Estimates, from a fitted model

For each compound: ML-estimated band-gap energy [eV]; ML-estimated compression modulus [GPa]; ML-estimated Young's modulus [GPa]; ML-estimated formation enthalpy [eV/atom]
Lu0.59Pr0.41VO4 3.44 130 128 -3.1
AgEuS$_{3}$Sc 1.78 64 85 -1.8
Au$_{2}$Cd$_{3}$F$_{2}$O$_{7}$ 2.40 80 73 -0.9
Zn0.99Cd0.01S 3.63 76 87 -1.1
AgCd$_{3}$InSe$_{5}$ 1.37 47 40.9 -0.59
Cl$_{4}$NbOTl 2.56 18 25.8 -1.6
Al$_{3}$Cr$_{2}$F$_{11}$Sr$_{2}$ 2.66 59 79 -3.3
FeGe$_{2}$MgN$_{4}$ 2.27 160 209 -0.49
Ca$_{0.7}$Ba$_{0.3}$O 5.48 100 148 -3.1
S$_{4}$TmV 1.41 58 60 -1.4
Rb$_{5}$Sb$_{3}$Si 1.12 15 18.3 -0.49
Y$_{2}$SnSe$_{0.4}$S$_{4.6}$ 1.77 71 82 -1.7
CGeO$_{7}$Y$_{2}$ 5.72 140 159 -2.9
Cu$_{2}$O$_{8}$Zr$_{3}$ 2.61 140 179 -2.8
Zn$_{0.95}$Sn$_{0.05}$S 3.31 73 83 -1.0
Al$_{0.6}$Ga$_{0.4}$Se 2.34 30 43.4 -1.0
Cs2SnBr3.7Cl2.3 3.51 10 14.0 -1.6
CsScS2 3.18 50 75 -2.0
Mg$_{0.9}$Ca$_{0.1}$F$_{2}$ 11.77 90 116 -3.9
O$_{10}$Pb$_{2}$PdSr$_{4}$ 1.71 110 129 -2.0
ZrTl$_{2}$Se$_{2.4}$S$_{0.6}$ 0.92 31 40.6 -1.0
CdRb$_{2}$S$_{8}$Sn$_{3}$ 2.44 23 31.3 -0.8
Gd3Nb4Co3O19 2.43 160 185 -2.8
C$_{5}$F$_{2}$Fe$_{3}$La$_{2}$O$_{15}$ 3.65 100 102 -2.2